Estimates, from a fitted model

Each compound, then its ML-estimated band gap [electron-volts]
Li₂In₁.₉₆Al₀.₀₄SiS₆: 3.63
MgCd₂Te₂S: 2.22
Sc₀.₂₈Ga₀.₇₂N: 3.63
Na₂Hg(GeSe₃)₂: 2.19
CeIr₆F₂₁: 2.20
Zn₀.₆₆Hg₀.₃₄Te: 1.02
Cd0.49Hg0.51Te: 0.38
DyCrS₃: 1.19
Mg3P1.99Te0.01: 1.75
NaH₃S₂O₆: 6.66
Sn0.2Ca0.8S: 2.55
Ce₆S₄N₃Cl: 1.70
Ge₀.₇₂Sn₀.₂₈O₂: 4.20
Li₀.₀₆Na₁.₉₄S₂O₅ (No. 14): 4.26
Li₃LaBr₆ (No. 225): 5.56
RbZnAgSe₂: 2.26
BaZnSe₂: 2.68
TeFe0.15Ga0.85BiO6 (P312): 2.91
La₂TiMn₄Te₆O₂₁: 2.75
Sb₂AgPO₁₀: 2.21
Na₂SiAs₂: 1.56
AgCl₀.₁₅I₀.₈₅O₄: 2.27
Cd3Si10S3: 1.29
YErMo₃W₂O₁₅: 1.48
Zn₀.₃Cd₀.₇As: 0.68
Lu₀.₅₈Tb₀.₄₂VO₄: 3.58
SrHgGeS₄: 3.01
Gd(GaS₂)₃: 2.80
TbCs₂AgCl₆: 4.97
HC1.97O0.03N3: 5.06
K₂Pb₃C₃O₉Cl₂: 4.15
Rb₂SiSe₃: 2.71